Q: What does ML-r²SCAN and r²SCAN+rVV10 give for CsMnI3 [C2/m]?
A: The electronic dielectric constant is 3.6.

Q: What does ML-r²SCAN+rVV10 with HSE06 band edges give for interstitial Si in Mg7ZnSi8P16 [P2/c] (remark: further charges may be stable)?
A: The (+/0) CTL above the VBM is 1.3 eV.

Q: What does ML-r²SCAN+rVV10 give for ZnO(11$\bar{2}$0) covered by SrGa$_{2}$Te$_{4}$(010) (remark: this method failed a lab check)?
A: The interfacial work of separation is 0.7 J/m².

Task: estimate the ML-r²SCAN+rVV10 with HSE06 band edges result for P31c Si3N4(10-10) on P-4m2 InGaSb2(001) [zincblende (100)].
Answer: valence band lineup (Si$_{3}$N$_{4}$ measured from InGaSb$_{2}$) -2.2 eV

Q: What does ML-DFT-r2SCAN give for ScW4Mo5 [P4/mmm]?
A: The intrinsic resistivity at 300 K is 16 μΩ·cm.

Task: estimate the ML-r²SCAN+rVV10 with HSE06 band edges result for Sc$_{2}$O$_{3}$(110) covered by PrMg(110) (remark: this method failed a lab check; 4f levels left out).
Answer: n-type Schottky barrier height 1.1 eV

Q: What does ML-DFT-r2SCAN give for HfRhSn [F$\bar{4}$3m]?
A: The intraband plasma frequency is 3.9 eV.

Q: What does ML-r²SCAN+rVV10 with HSE06 band edges give for Ca$_{4}$V$_{2}$O$_{9}$(0001) (P$\bar{3}$c1) covered by NiAl(111) (remark: this method failed a lab check)?
A: The n-type Schottky barrier height is 0.3 eV.

Q: What does ML-r²SCAN+rVV10 give for Bi$_{2}$Ni$_{2}$S$_{5}$ [Cmc2$_{1}$]?
A: The m$_{h}$ is 1.4 m0.

Q: What does ML-DFT-r2SCAN give for Be on amorphous ZrO2 with 2 O/nm² between them (remark: a learned potential made the glass)?
A: The unrelaxed interfacial separation energy per unit area is 3.4 J/m².

Task: estimate the ML-r²SCAN+rVV10 result for the Tl(0001)/bixbyite-structured Sc$_{2}$O$_{3}$(110) interface (remark: this method failed a lab check).
Answer: interfacial work of separation 0.6 J/m²

Task: estimate the ML-r²SCAN, averaged at 300 K, over all directions result for Rb$_{2}$TiN$_{2}$ [Ibam].
Answer: average hole effective mass 1.0 m0

Q: What does ML-r²SCAN+rVV10 give for C2H6Ag2N12 [C2/c]?
A: The m$_{h}$ is 3.2 m0.

Q: What does ML-r²SCAN+rVV10 with HSE06 band edges give for GaAs(110) covered by YB$_{12}$(100) (remark: this method failed a lab check)?
A: The n-type Schottky barrier height is 0.6 eV.

Q: What does ML-DFT-r2SCAN give for Zn at infinite dilution in A15 Mo?
A: The heat of solution with respect to the pure elemental solute is 0.3 eV.

Task: estimate the ML-r²SCAN+rVV10 result for As$_{0.06}$Te$_{0.86}$S$_{0.08}$ glass (remark: a learned potential made the glass).
Answer: volumetric mass density 5.5 g/cc